ML estimates for known or invented materials:

PrInN2 (space group C2/c) by ML-HSE06 -> total (electronic + ionic) dielectric constant 34.4
NaNiPO4 (space group Fdd2) by ML-r2SCAN+U -> total (electronic + ionic) dielectric constant 7.3